compound & functional & γ$_{int}$ [J/m²] \\
\hline
Hf5Ge3 on AlGaAs2(001) & ML-r2SCAN meta-GGA & 0.42 \\
PtZn on a gallium nitride (10-10) substrate & ML-r2SCAN meta-GGA & 1.65 \\
LaZn$_5$ on a β-Ga$_2$O$_3$(001) substrate & ML-r2SCAN meta-GGA & -1.04 \\
VNi$_2$ on an O-terminated diamond(110) substrate & ML-r2SCAN meta-GGA & -1.84 \\
ScNi2 on ZnTe(001) & ML-r2SCAN meta-GGA & 0.37 \\
ScGa$_2$ on a Cd$_2$SeTe(001) substrate & ML-r2SCAN meta-GGA & -0.02 \\
nickel monoaluminide on a gallium arsenide (001) substrate & ML-r2SCAN meta-GGA & 1.37 \\
C$_{49}$-TiSi$_2$ on a c-BN(001) substrate & ML-r2SCAN meta-GGA & 2.91 \\
HfGa$_2$ on a beryllium telluride (001) substrate & ML-r2SCAN meta-GGA & 0.84 \\
FeGe on c-BN(110) & ML-r2SCAN meta-GGA & 3.96 \\
titanium monoselenide on a zinc oxide (000-1) substrate & ML-r2SCAN meta-GGA & -2.89 \\
diiron boride on a N-terminated diamond(110) substrate & ML-r2SCAN meta-GGA & 5.07 \\
Y$_3$Au$_2$ on a gallium nitride (10-10) substrate & ML-r2SCAN meta-GGA & -0.71 \\
TiGe2 on AlSb(001) & ML-r2SCAN meta-GGA & 1.13 \\
ScGa on 3C-SiC(110) & ML-r2SCAN meta-GGA & 1.54 \\
trivanadium silicide on a Cd$_2$SeTe(001) substrate & ML-r2SCAN meta-GGA & 0.89 \\